Surrogate-model predictions

formula  space group  case  theory  remark  result
hexagonal La2O3  P-3m1  Mg on La's site next to Nb on La's site  surrogate HSE06  shallow levels aren't counted  (−/2−) double acceptor level above the valence band 5.05 eV
monoclinic ZrO2  P21/c  Ti on Zr's site next to W on Zr's site  estimated HSE06  -  binding energy Eb (Ti_{Zr}⁻ + W_{Zr}⁻ → (Ti_{Zr}-W_{Zr})²⁻, isolated defects minus complex) -0.07 eV
cubic AsB  F-43m  Be substitutional on B next to a Sr substitutional on B (Be_{B}–Sr_{B})  surrogate HSE06  shallow levels aren't counted  (0/−) acceptor level above the valence band 0.91 eV
4H-CSi  -  H at an interstitial site next to K at an interstitial site (H_{i}–K_{i})  ML-HSE06  shallow levels aren't counted  (2+/0) transition level above the valence band 1.33 eV
zinc-blende AlAs  F-43m  Ca on Al's site next to P on As's site  ML-predicted HSE06  -  binding energy Eb (neutral pair from neutral constituents, isolated defects minus complex) 0.33 eV
sinoite (N2OSi2)  -  F substitutional on O next to vanadium at an interstitial site  ML-predicted HSE06  -  binding energy Eb (F_{O}⁻ + vanadium_{i}⁻ → (F_{O}-vanadium_{i})²⁻, isolated defects minus complex) 0.17 eV
rhombohedral FOY  -  interstitial Te diffusion, 2+ charge state  surrogate r2SCAN  -  migration barrier 1.65 eV
β-N4Si3  -  interstitial Fe diffusion, 3+ charge state  ML-predicted r2SCAN  -  migration barrier 0.37 eV
InGaZnO4 (indium gallium zinc oxide)  P2/m  Si substitutional on O next to an O vacancy (Si_{O}–V_{O}), ordered alloy  surrogate HSE06  -  binding energy Eb (Si_{O}⁴⁺ + V_{O}²⁺ → (Si_{O}-V_{O})⁶⁺, isolated defects minus complex) -1.14 eV
corundum (Al2O3)  -  Be substitutional on Al next to a La substitutional on Al (Be_{Al}–La_{Al})  estimated HSE06  -  binding energy Eb (Be_{Al}⁺ + La_{Al}⁺ → (Be_{Al}-La_{Al})²⁺, isolated defects minus complex) 1.05 eV
wurtzite OZn  -  Ga substitutional on O next to an In substitutional on Zn (Ga_{O}–In_{Zn})  estimated HSE06  shallow levels aren't counted  (4+/2+) transition level above the valence band 0.48 eV
cubic In2O3  -  Ti substitutional on In next to vanadium at an interstitial site  surrogate HSE06  -  binding energy Eb (neutral pair from neutral constituents, isolated defects minus complex) -0.11 eV
ZrN  Fm-3m  B migration by the vacancy mechanism, rock-salt, on Zr's site, paired with a vacancy of Zr  ML-r2SCAN  -  migration barrier 2.53 eV
CaF2  Fm-3m  Re on Ca's site next to Zr on Ca's site  estimated HSE06  shallow levels aren't counted  (3+/2+) triple donor level below the conduction band 3.65 eV
zinc-blende ZnS  F-43m  Si on Zn's site next to W on Zn's site  ML-predicted HSE06  shallow levels aren't counted  (2+/+) double donor level above the valence band 2.23 eV
O4SiZr  I41/amd  Al substitutional on Si next to a Fe substitutional on Zr (Al_{Si}–Fe_{Zr})  surrogate HSE06  -  binding energy Eb (neutral pair from neutral constituents, isolated defects minus complex) 0.83 eV
GaAs  F-43m  O migration by the interstitial mechanism, zinc-blende, charge 0  ML-predicted HSE06  -  migration barrier 2.07 eV
rhombohedral AlLaO3  -  interstitial Cr diffusion, 3+ charge state  ML-predicted r2SCAN  -  migration barrier 2.13 eV
HfSiO4  I41/amd  Ga on Hf's site next to Sn on Si's site  estimated HSE06  -  binding energy Eb (Fermi energy at mid-gap, isolated defects minus complex) 0.37 eV
rutile GeO2  -  Ag substitutional on Ge next to an Al substitutional on Ge (Ag_{Ge}–Al_{Ge})  surrogate HSE06  -  binding energy Eb (Ag_{Ge}⁰ + Al_{Ge}⁻ → (Ag_{Ge}-Al_{Ge})⁻, isolated defects minus complex) 0.33 eV
ZnSe  F-43m  W migration by the interstitial mechanism, zinc-blende, charge +4  ML-predicted r2SCAN  -  migration barrier 1.53 eV
wurtzite GaN  P63mc  Ba on Ga's site next to Li on Ga's site  estimated HSE06  -  binding energy Eb (neutral pair from neutral constituents, isolated defects minus complex) 2.06 eV
Si-I  -  F at a substitutional site next to Te at a substitutional site (F_{Si}–Te_{Si})  ML-HSE06  -  binding energy Eb (F_{Si}⁻ + Te_{Si}⁺ → (F_{Si}-Te_{Si})⁰, isolated defects minus complex) 2.61 eV
tetragonal SrTiO3  I4/mcm  Mo on Sr's site next to Se on O's site  ML-predicted HSE06  shallow levels aren't counted  (6+/4+) transition level above the valence band 1.13 eV